All values below are estimates from a machine-learned model of what the named method would give, not calculations or measurements. Some random noise has been added.

The association energy (energy released on pairing, with all species neutral) for Br substituting for O paired with Ti occupying one Sn site at nearest-neighbour distance in SnO, according to surrogate HSE06, is about 1.4 eV.
For a system consisting of substitutional Hf on the Si site and Y occupying one Si site side by side in silicon, the surrogate HSE06 neutral-pair binding energy is 2.62 eV.
When an interstitial Ru atom at the Si(110) face beneath a layer of VN (rock salt) (remark: an idealized interface) is treated with surrogate r2SCAN, the bulk-to-interface segregation energy is -0.65 eV.
With surrogate r2SCAN, the segregation energy (final minus initial energy as the dopant leaves the semiconductor interior for the best interface site) for an interface between amorphous Dy0.9Si0.1O1.55 and SiGe(001) containing substitutional Sn on the Si site (remark: an idealized interface; a learned potential made the glass) is -0.5 eV.
